In place of calculations or measurements, all entries below give a machine-learned model's estimate of what the named method would yield. Some random noise has been added.

In this work, the interface segregation energy for the Ru interstitial at the interface that Si (100) forms with Ta2Ni (remark: an idealized interface) at the ML-predicted DFT (r2SCAN) level is -2.2 eV.
For the PdSi (MnP type)/Si (110) interface with Ga on the Si sublattice (remark: an idealized interface), we find the ML-predicted DFT (r2SCAN) interfacial segregation energy to be about -1.11 eV.
The table lists the ML-predicted DFT (r2SCAN) segregation energy for the Pd_i defect at the boundary between SiGe (100) and a film of ErSi (CrB type) (remark: an idealized interface) as -2.3 eV.
Estimated segregation energy per dopant atom for the ScGa3/Si (110) heterointerface hosting B on a host lattice site (remark: an idealized interface) (ML-predicted DFT (r2SCAN)): -1.7 eV.
For the interface segregation energy of Bi occupying one Si site at the boundary between SiGe (100) and a film of Lu (remark: an idealized interface), ML-predicted DFT (r2SCAN) yields -1.2 eV.
The ML-predicted DFT (r2SCAN) result for the best-site segregation energy (interface minus semiconductor interior) of substitutional As on the Si site at the junction of Ti2Pd3 and SiGe (100) (remark: an idealized interface) is about -1.34 eV.
We consider substitutional S on the Si site at the interface of Pd5In3 on Si (111) (remark: an idealized interface), for which the ML-predicted DFT (r2SCAN) interface segregation energy is -1.9 eV.
Property: segregation energy (negative when the best interface site is more stable than a site inside the semiconductor); system: an extra Ti atom between lattice sites at the LaB6/Si (111) interface (remark: an idealized interface); ML-predicted DFT (r2SCAN) value: -1.4 eV.
With exchange and correlation described by ML-predicted DFT (r2SCAN), the segregation energy (final minus initial energy as the dopant leaves the semiconductor interior for the best interface site) for substitutional P on the Si site at the boundary between Si (100) and a film of a-Zr0.6Tm0.4O1.54N0.17 (remark: an idealized interface; a learned potential made the glass) is -1.1 eV.
The ML-predicted DFT (r2SCAN) bulk-to-interface segregation energy for one Mn atom in an interstitial position in the interfacial region of Mo3Si (A15)/Si (110) (remark: an idealized interface) is -3.2 eV.
